Estimates for ideal, clean interfaces

beryllium(0001)/cadmium chloride (0001) stack; ML-predicted r2SCAN+rVV10 (remark: this method failed a lab check: work of separation); work of interfacial separation 0.14 J/m2
P-3m1 Co2AlSi2(01-11) on I41/amd Sn(100); ML-predicted r2SCAN+rVV10; work of interfacial separation 1.76 J/m2
CuAl2-type dinickel boride (101) covered by titanium(0001); ML-predicted r2SCAN+rVV10 (remark: this method has passed no lab check, and failed one on pairs that react); work of separation (WoS) 5.33 J/m2
Ti5Se4(100)/Nb3Al2C(100) stack; ML-predicted r2SCAN+rVV10; work of interfacial separation 1.74 J/m2